Estimated by a model fitted to DFT

When R32 Ni3S2(10-11) on Pm-3m FeCo(110) is calculated with ML-estimated r²SCAN+rVV10, the work of separation W_sep is 2.8 J/m^2.